Machine-learning estimates, not calculations

When a vacancy of O next to interstitial Na in β-Ga2O3 is calculated with ML-HSE06, the binding energy for E_F pinned at the conduction band's bottom is 0.16 eV.
We ran estimated HSE06 on one Ti atom in place of a host Si atom directly beside C at an interstitial site in 4H-SiC (remark: shallow levels aren't counted) and found that its transition level above valence band (-1/-2) is 2.74 eV.
We ran ML-estimated HSE06 on a nearest-neighbor pair of a Si_Hf substitution and an As_Zr substitution in HfZrO4 (Pc) (an ordered alloy) and found that its binding energy (positive if they attract) (Fermi level at the host's own trapped hole's level) is 0.47 eV.
We ran ML-estimated HSE06 on the N interstitial and As substituting for O side by side in monoclinic HfO2 and found that its fixed-charge binding energy for As_O(-1) + N_i(-3) → As_O–N_i(-4) is -0.36 eV.